Source of all values: a machine-learned model estimating the named method's output, not calculations or measurements. Some random noise has been added.

Applied to the C3MgV cluster in diamond cubic silicon, ML-HSE gives the total binding energy (fully separated minus clustered, neutral charge states throughout) as 4.3 eV.
ML-HSE | Ba on Ge's site next to P on Ge's site in zinc-blende SiGe (F-43m, an ordered alloy) | binding energy (positive if they attract) (between neutral defects) | about 1.47 eV
Evaluating the pairing energy (positive = bound) for neutral pair from neutral constituents for Sc on Si's site next to Sn on Ge's site in zinc-blende SiGe (F-43m, an ordered alloy) with ML-HSE gives about 0.4 eV.
The ML-HSE data give the pairing energy (neutral defects, positive means attraction) for Cd on Si's site next to Sn on Si's site in zinc-blende SiGe (F-43m, an ordered alloy) as 0.3 eV.
For the complex formed by an interstitial vanadium atom and a Ge substitutional in Si-I, the complex binding energy (neutral defects, positive = bound) at the ML-HSE level of theory is about 0.2 eV.
The table lists the ML-HSE interstitial-to-cluster binding energy for the Al interstitial held at the PV cluster in diamond-cubic Ge (Fd-3m) (remark: all defects neutral) as 5.27 eV.
Note on the (N_Si–Mn_Ge) defect complex in zinc-blende SiGe (No. 216, an ordered alloy): binding energy (positive if they attract) (between neutral defects) with ML-HSE is 2.0 eV.
In this work, the association energy (neutral pair from neutral constituents, positive if bound) for an arsenic–silicon defect pair (AsGe–SiGe) in Ge at the ML-HSE level is 0.0 eV.
ML-HSE predicts the E_bind (neutral pair from neutral constituents, energy released on pairing) for a nearest-neighbor Ba(Ge)–Ca(Si) pair in zinc-blende SiGe (ordered alloy phase) to be 2.7 eV.
The value we adopt for the ML-HSE E_bind (neutral pair from neutral constituents, energy cost of separating the pair) of the nitrogen-gold pair (N_Ge–Auᵢ) in diamond-cubic Ge is about 1.92 eV.
Entry for indium incorporated on the silicon sublattice adjacent to niobium in an interstitial position in zincblende Si0.5Ge0.5 (an ordered alloy): ML-HSE E_bind for neutral defects (isolated defects minus complex) = about 0.9 eV.
Estimated complex binding energy (neutral pair from neutral constituents, positive means attraction) for a Zn–Bi defect pair (Zn(i)–Bi(Si)) in zinc blende SiGe (#216, alloy in an ordered configuration) (ML-HSE): 0.1 eV.
For a system consisting of a Ni–Au defect pair (Ni_Si–Au_Si) in zinc-blende Si0.5Ge0.5 (F-43m, cubic, ordered alloy), the ML-HSE binding energy (> 0 is attractive) for neutral defects is 0.37 eV.
Method: ML-HSE; property: E<sub>bind</sub> for neutral pair from neutral constituents (positive means attraction); structure: Cd on Ge's site next to interstitial Mn in diamond-cubic Ge (Fd-3m); value: about 1.8 eV.
